Surrogate-model predictions for materials that may not exist (not calculations):

When YbRh2Si2 (I4/mmm) is calculated with ML-r²SCAN, the lowest unscreened intraband plasma energy over electric-field directions is 3.28 eV.
We ran ML-r²SCAN on Be15Cu2Nb2 (R-3m) and found that its lowest unscreened intraband plasma energy over electric-field directions is 3.58 eV.
When ZrWC2 (R-3m) is calculated with ML-r²SCAN, the lowest unscreened intraband plasma energy over electric-field directions is 4.83 eV.
We ran ML-r²SCAN on Ga2Mg2Y (I4/mmm) and found that its lowest unscreened intraband plasma energy over electric-field directions is 3.78 eV.
When Zn10Zr3Ce2N5 (Fd-3m) is calculated with ML-r²SCAN, the lowest unscreened intraband plasma energy over electric-field directions is 1.50 eV.
We ran ML-r²SCAN on Al3In4 (I4/mmm) and found that its lowest unscreened intraband plasma energy over electric-field directions is 8.71 eV.
We ran ML-r²SCAN on Pd14In2Sc3Y3Ca2 (R-3m) and found that its lowest unscreened intraband plasma energy over electric-field directions is 2.73 eV.
When Pt3Si4 (C2/m) is calculated with ML-r²SCAN, the lowest unscreened intraband plasma energy over electric-field directions is 4.32 eV.
We ran ML-r²SCAN on Al3Mg3P (P2_1/m) and found that its lowest unscreened intraband plasma energy over electric-field directions is 3.50 eV.
When Ag2PtMg (Pbam) is calculated with ML-r²SCAN, the lowest unscreened intraband plasma energy over electric-field directions is 5.02 eV.
We ran ML-r²SCAN+rVV10 on BaCaAg2Bi4 (I4mm) and found that its lowest unscreened intraband plasma energy over electric-field directions is 1.49 eV.
When TaSrTeO6 (P-31m) is calculated with ML-r²SCAN, the lowest unscreened intraband plasma energy over electric-field directions is 0.29 eV.
When GaSbTe4 (C2/m) is calculated with ML-r²SCAN+rVV10, the lowest unscreened intraband plasma energy over electric-field directions is 2.88 eV.
When Pd6Co2Si (R-3m) is calculated with ML-r²SCAN, the lowest unscreened intraband plasma energy over electric-field directions is 3.66 eV.
When SnCdSe2F (P4/nmm) is calculated with ML-r²SCAN+rVV10, the lowest unscreened intraband plasma energy over electric-field directions is 0.29 eV.
When BaAuMg11 (C2/m) is calculated with ML-r²SCAN, the lowest unscreened intraband plasma energy over electric-field directions is 3.87 eV.
When La3Pd2MgIn3 (P-62m) is calculated with ML-r²SCAN, the lowest unscreened intraband plasma energy over electric-field directions is 2.18 eV.
We ran ML-r²SCAN on Au5ZrMg4 (P4/mmm) and found that its lowest unscreened intraband plasma energy over electric-field directions is 5.74 eV.
When CaNi2Ge8Pt3 (I4/mmm) is calculated with ML-r²SCAN, the lowest unscreened intraband plasma energy over electric-field directions is 3.13 eV.
When In4Pd3NiLa2 (P-4m2) is calculated with ML-r²SCAN, the lowest unscreened intraband plasma energy over electric-field directions is 3.20 eV.
When In3AuSr3Sb2 (P-62m) is calculated with ML-r²SCAN, the lowest unscreened intraband plasma energy over electric-field directions is 2.93 eV.
When Nb20C7N7 (P3_221) is calculated with ML-r²SCAN, the lowest unscreened intraband plasma energy over electric-field directions is 2.11 eV.
When In3V5Ba12Si7 (P-3m1) is calculated with ML-r²SCAN, the lowest unscreened intraband plasma energy over electric-field directions is 0.61 eV.
We ran ML-r²SCAN on Ga4MgPt3Ba2 (P-4m2) and found that its lowest unscreened intraband plasma energy over electric-field directions is 2.80 eV.
We ran ML-r²SCAN on Ti2Pt3Ga4Al (R-3) and found that its lowest unscreened intraband plasma energy over electric-field directions is 2.35 eV.
We ran ML-r²SCAN on InY2C (R-3m) and found that its lowest unscreened intraband plasma energy over electric-field directions is 1.59 eV.
When Al4Ir5Hf (P4/mmm) is calculated with ML-r²SCAN, the lowest unscreened intraband plasma energy over electric-field directions is 5.08 eV.
We ran ML-r²SCAN on Al2WZr2 (P4/mbm) and found that its lowest unscreened intraband plasma energy over electric-field directions is 3.07 eV.
When Al2Hf3 (P4/mbm) is calculated with ML-r²SCAN, the lowest unscreened intraband plasma energy over electric-field directions is 2.78 eV.
When CuHf2Y2Te2 (I4/mmm) is calculated with ML-r²SCAN+rVV10, the lowest unscreened intraband plasma energy over electric-field directions is 1.81 eV.
When Fe2Y3 (P-3m1) is calculated with ML-r²SCAN+rVV10, the lowest unscreened intraband plasma energy over electric-field directions is 1.93 eV.
We ran ML-r²SCAN on V4HfSi2 (Ama2) and found that its lowest unscreened intraband plasma energy over electric-field directions is 1.88 eV.